Estimates, from a fitted model

# ML-estimated Debye temperature θ_D [K]; ML-estimated total thermal conductivity [W/(m K)]
Nb₅Ge₂Ga, 420, 15
RuTaGe, 280, 5.0
Mo₃.₅₅Re₁.₄₅Si₃, 400, 12
Sn₂Ru₂La, 240, 20
Pt₅CeAl₂, 250, 17
Ca3Pb3B2O12, 360, 2.8
Ru₂Sr, 220, 14
Mo₃PrLi₂O₁₈ [No. 14], 280, 1.5
Mo₆Y₄O₁₉ [No. 197], 490, 3.7
MnSmSe₂BrS₆, 200, 1.1
YPd2Ge, 230, 8
Mg₀.₉₈Ag₀.₀₂F₂, 610, 13
Ce3Sb5Pt6 [Pmmn], 200, 5.5
InTe₃, 150, 2.1
LaNi₂P₀.₂Ge₁.₈, 320, 13
BiCoFeSe₄, 200, 1.1